# Approximate values from a learned model for materials that may not exist

When S vacancy in Sc2S3 [C2/m] is calculated with ML-HSE06 (remark: further charges may be stable), the transition level above valence band (+1/0) is 1.9 eV.